| formula | symmetry | system | theory | remark | result |
|---|---|---|---|---|---|
| ZrN(100)/Ca5P3O12F(0001) interface | - | - | ML-r2SCAN+rVV10 with HSE06 band edges | this method failed a lab check | electron barrier 1.8 eV |
| Ta2GaC(0001)/HfSe3(001) interface | - | - | ML-r2SCAN+rVV10 with HSE06 band edges | this method failed a lab check | electron barrier -0.1 eV |
| single-layer WS2 in contact with Ag(100) | - | - | ML-r2SCAN+rVV10 | - | unrelaxed work of separation 0.7 J/m² |
| Zn4Ta2O9 | P-3c1 | (01-11) surface | ML-r2SCAN | - | ionization energy 6.7 eV |
| trigonal CaMg2S3 | P-3m1 | point defect S_i, at the chemical potential limit most favorable to the defect | ML-r2SCAN with HSE06 band edges | further charges may be stable | formation energy with Fermi level in mid gap 2.0 eV |
| trigonal Na2WF6 | P-3m1 | - | ML-r2SCAN and HSE06 | - | static permittivity 7 |
| triclinic Cs4CaBeRu2S8 | P-1 | - | ML-r2SCAN+rVV10 | - | energy of formation -1.2 eV/atom |
| Ba3NiRu2O9 | P-3m1 | at 300 K | ML-r2SCAN+U | - | isotopically pure lattice thermal conductivity 6 W/(m K) |
| monoclinic As2TeSeBr2 | Pm | - | ML-HSE06 | - | predicted band gap 1.6 eV |
| monoclinic DyY3Mg2Se8 | Pm | - | ML-r2SCAN | - | energy of formation -2.0 eV/atom |
| trigonal La7Sc3Nb7Si21Ge2 | P-3m1 | - | ML-r2SCAN | - | predicted band gap 0.0 eV |
| orthorhombic KTe3 | C222_1 | - | ML-r2SCAN+rVV10 | - | predicted band gap 0.3 eV |